Machine-learning estimates, not calculations

Pm-3m TiTc(110) on C2/c Ta6S(100) by ML-r2SCAN+rVV10 => separation work 4.2 J m⁻²
Lu(10-11)/ZnTe(110) interface by ML-r2SCAN+rVV10 (remark: this method failed a lab check: work of separation) => separation work 1.9 J m⁻²
Y5Si3(0001)/Zr(0001) interface by ML-r2SCAN+rVV10 => separation work 2.9 J m⁻²
TaN(11-20) (P-62m)/NaCl(100) interface by ML-r2SCAN+rVV10 (remark: this method failed a lab check: work of separation) => separation work 0.3 J m⁻²
Fm-3m Be2C(111) on P4bm Ba2TiSi2O8(110) by ML-r2SCAN+rVV10 => separation work 1.8 J m⁻²
InAs(111)A/Sb2Te3(0001) interface by ML-r2SCAN+rVV10 => separation work 0.4 J m⁻²
SrNbO3(010)/Cr(100) interface by ML-r2SCAN+rVV10 => separation work 3.6 J m⁻²
Ca(001) bonded to WO2(100) (tugarinovite type) by ML-r2SCAN+rVV10 (remark: this method has passed no lab check, and failed one on pairs that react) => ideal work of separation (W_sep) 2.2 J m⁻²
SrO2(001)/SnO(001) interface by ML-r2SCAN+rVV10 => separation work 0.2 J m⁻²
Sb(0001) bonded to YSi(111) (CrB type) by ML-r2SCAN+rVV10 (remark: this method has passed no lab check, and failed one on pairs that react) => ideal work of separation (W_sep) 0.9 J m⁻²
Be(10-10)/Te2SO7(010) interface by ML-r2SCAN+rVV10 (remark: this method failed a lab check: work of separation) => separation work 0.7 J m⁻²
Pnma Ca2Ge(100) on I41/amd ScPO4(110) by ML-r2SCAN+rVV10 => separation work 0.8 J m⁻²
Ti6Ge5(011)/Hf5Ge3(10-11) interface by ML-r2SCAN+rVV10 => separation work 3.4 J m⁻²
Hf(10-11)/hexagonal Co(10-10) interface by ML-r2SCAN+rVV10 => separation work 4.5 J m⁻²
ZnTe(110)/NaBr(100) interface by ML-r2SCAN+rVV10 => separation work 0.2 J m⁻²
Ni2In3(01-11)/ZrN(100) interface by ML-r2SCAN+rVV10 => separation work 1.6 J m⁻²
FeRh(110)/CaCd2P2(10-11) interface by ML-r2SCAN+rVV10 (remark: this method failed a lab check: work of separation) => separation work 1.9 J m⁻²
Pm-3m TbMg(100) on Fm-3m NbN(100) by ML-r2SCAN+rVV10 => separation work 2.5 J m⁻²
CoPt(100)/Sr4P2O(001) interface by ML-r2SCAN+rVV10 (remark: this method failed a lab check: work of separation) => separation work 1.9 J m⁻²
Pn-3m SiC2N4(110) on R-3m CuRhO2(10-14) by ML-r2SCAN+rVV10 => separation work 0.8 J m⁻²
HfGe2(001)/Zr2N2S(0001) interface by ML-r2SCAN+rVV10 (remark: this method failed a lab check: work of separation) => separation work 1.6 J m⁻²
β-W(111)/Ra(110) interface by ML-r2SCAN+rVV10 => separation work 1.9 J m⁻²
Fm-3m TaC(100) on F-43m CdTe(111)B by ML-r2SCAN+rVV10 (remark: this method failed a lab check: work of separation) => separation work 0.7 J m⁻²
Fd-3m LaMg2(100) on Fddd TiGe2(010) by ML-r2SCAN+rVV10 => separation work 2.2 J m⁻²
Li3As(10-10)/Ca4As2O(101) interface by ML-r2SCAN+rVV10 => separation work 1 J m⁻²
RbErO2(10-14)/LiZnN(110) interface by ML-r2SCAN+rVV10 => separation work 1.1 J m⁻²
MoP(0001)/BaZnF4(010) interface by ML-r2SCAN+rVV10 (remark: this method failed a lab check: work of separation) => separation work 0.9 J m⁻²
CoPt(001)/BaAg5(10-10) interface by ML-r2SCAN+rVV10 => separation work 2.7 J m⁻²
Ni3Sn4(100)/MgI2(01-11) interface by ML-r2SCAN+rVV10 (remark: this method failed a lab check: work of separation) => separation work 0.8 J m⁻²
YSi(001)/YbSi2(10-11) interface by ML-r2SCAN+rVV10 => separation work 1.6 J m⁻²
Pm-3m CoGa(110) on I4/mmm Na2HgO2(110) by ML-r2SCAN+rVV10 (remark: this method failed a lab check: work of separation) => separation work 0.9 J m⁻²
SrPd5(10-10)/NaMgAs(101) interface by ML-r2SCAN+rVV10 (remark: this method failed a lab check: work of separation) => separation work 1.7 J m⁻²